Machine-learning estimates, not calculations

Crystal	Functional	Remark	Ideal work of separation [J/m²]
P63/mmc Ru(10-10) on P63/mmc LaSeF(0001)	ML-r2SCAN+rVV10	this method failed a lab check: work of separation	1.23
body-centered tetragonal Pa(110)/monoclinic CuNbO3(021) interface	ML-r2SCAN+rVV10	this method failed a lab check: work of separation	3.48
La(001) on Sr-ended SrHfO3(010) (orthorhombic perovskite structure)	ML-r2SCAN+rVV10	this method failed a lab check: a work of adhesion's change between two substrates	1.2
monoclinic Co2Al9(101)/hexagonal Zr(10-11) interface	ML-r2SCAN+rVV10	-	3.61
cubic HfRu(111)/body-centered cubic Nb(100) interface	ML-r2SCAN+rVV10	-	4.72
3C-Ag(110)/cubic AcH2(111) interface	ML-r2SCAN+rVV10	-	1.57
body-centered cubic Na(100)/marcasite-type OsSb2(110) interface	ML-r2SCAN+rVV10	this method failed a lab check: work of separation	1.18
rhombohedral Al2O3(01-12)/rhombohedral IrF3(01-12) interface	ML-r2SCAN+rVV10	-	1.91
hexagonal close-packed Os(0001)/cubic K2PdCl6(100) interface	ML-r2SCAN+rVV10	this method failed a lab check: work of separation	0.51
orthorhombic Sr2SnS4(010)/cubic VFeSb(110) interface	ML-r2SCAN+rVV10	-	1.58
rhombohedral Ba3Nb2O8(0001)/cuprite Cu2O(111) interface	ML-r2SCAN+rVV10	-	0.6
orthorhombic perovskite-type SrSnO3(001)/Al3Sc(111) interface	ML-r2SCAN+rVV10	this method failed a lab check: a work of adhesion's change between two substrates	3.09
orthorhombic Mo2C(101)/orthorhombic BaZnF4(010) interface	ML-r2SCAN+rVV10	this method failed a lab check: work of separation	0.81
cubic Cu3TaS4(100)/orthorhombic Gd3NbO7(010) interface	ML-r2SCAN+rVV10	-	0.94
P42/mnm CoGa3(001) on Pm-3m TbZn(111)	ML-r2SCAN+rVV10	-	2.95
monoclinic BaBiO3(001)/t-ZrO2(101) interface	ML-r2SCAN+rVV10	-	0.87
rhombohedral KNdS2(10-11)/rhombohedral SnSb2Te4(0001) interface	ML-r2SCAN+rVV10	-	0.24
tetragonal Nb5Se4(100)/orthorhombic MgSiN2(010) interface	ML-r2SCAN+rVV10	this method failed a lab check: work of separation	0.36
AlB2-type YbSi2(11-21)/cubic Si(111) interface	ML-r2SCAN+rVV10	this method failed a lab check: work of separation	2.32
hexagonal Re(10-10)/hexagonal Ti2InN(10-10) interface	ML-r2SCAN+rVV10	-	2.89
CuAl2-type Mo2B(101)/Ba(110) interface	ML-r2SCAN+rVV10	this method has passed no lab check, and failed one on pairs that react	2.06
I41md NbAs(001) on Pnnm CuSe2(101)	ML-r2SCAN+rVV10	-	3.69
calcium ferrite-type SrIn2O4(100)/antifluorite K2Te(111) interface	ML-r2SCAN+rVV10	-	0.77
tetragonal Nb4O5(201)/trigonal HfSe2(0001) interface	ML-r2SCAN+rVV10	this method failed a lab check: work of separation	0.65